Surrogate-model predictions

| Crystal | Functional | Remark | Separation work [J m⁻²] |
|---|---|---|---|
| MgO(100) on a CrSi2(10-10) substrate | surrogate r2SCAN+rVV10 | - | 1.03 |
| hexagonal Co(0001) on a GaSb(111)B substrate | surrogate r2SCAN+rVV10 | this method failed a lab check: work of separation | 2.4 |
| LiPd(10-10) on a ZrSi2(010) substrate | surrogate r2SCAN+rVV10 | - | 3.73 |
| Pnma Pt3Ge2(100) on Fm-3m CeO2(111) | surrogate r2SCAN+rVV10 | this method failed a lab check: work of separation | 1.35 |
| Hf3AlN(001) on a Pd2B(110) substrate | surrogate r2SCAN+rVV10 | - | 3.37 |
| R-3 Mo3Te4(10-11) on Pnma Ni2Si(100) | surrogate r2SCAN+rVV10 | - | 1.89 |
| Fd-3m YPt2(110) on Fm-3m CeO2(110) | surrogate r2SCAN+rVV10 | this method failed a lab check: work of separation | 2.45 |
| CoGe(110) on a CsS(011) substrate | surrogate r2SCAN+rVV10 | this method failed a lab check: work of separation | 0.52 |
| PbSe(100) on a Na2PtO2(010) substrate | surrogate r2SCAN+rVV10 | - | 0.75 |
| PtSi(100) on a Lu(0001) substrate | surrogate r2SCAN+rVV10 | - | 4.26 |
| CuAu(110) on an Ag2ZnSnS4(103) substrate | surrogate r2SCAN+rVV10 | this method failed a lab check: work of separation | 1.35 |
| AlInAs2(001) [zincblende (100)] on an InAs(110) substrate | surrogate r2SCAN+rVV10 | - | 0.65 |